Surrogate-model predictions

formula & functional & remark & result \\
\hline
Zr₅Ge₃(101̄0) [P6₃/mcm] on Cs₂PtC₂(101̄0) [P3̄m1] & ML-predicted r²SCAN+rVV10 & this method failed a lab check: work of separation & separation work 0.68 J m-2 \\
Mo(110) on a ZnTiO₃(0001) substrate & ML-predicted r²SCAN+rVV10 & this method failed a lab check: a work of adhesion's change between two substrates & ideal work of separation (W_sep) 1.6 J m-2 \\
TiAlN₂(110) [P4/mmm] [rock salt (100)] on LaAsTe(100) [Pnma] & ML-predicted r²SCAN+rVV10 & this method failed a lab check: work of separation & separation work 0.63 J m-2 \\
Im-3m Cs(100) on P4/nmm BiOBr(001) & ML-predicted r²SCAN+rVV10 & this method failed a lab check: work of separation & separation work 0.71 J m-2 \\